CrCo6Ga (Fm-3m)
functional: ML-r²SCAN
plasma frequency ω_p: 4.21 eV

ZrB2C (No. 55)
functional: ML-r²SCAN
plasma frequency ω_p: 4.24 eV

Zr12Sc3Co6Sn2Pt (No. 160)
functional: ML-r²SCAN
plasma frequency ω_p: 1.55 eV

palladium lead sulfide Pd2PbS3 (No. 164)
functional: ML-r²SCAN
plasma frequency ω_p: 2.34 eV

CaPt2Al4Ag intermetallic (No. 129)
functional: ML-r²SCAN
plasma frequency ω_p: 5.53 eV

Fe4Ni3Rh3 intermetallic (No. 123)
functional: ML-r2SCAN, from the Fermi surface
⟨ω_p⟩: 5.30 eV

FeNiRhGa intermetallic (No. 216)
functional: ML-r²SCAN
plasma frequency ω_p: 5.62 eV

Hf2GeB2 (No. 194)
functional: ML-r²SCAN
plasma frequency ω_p: 4.86 eV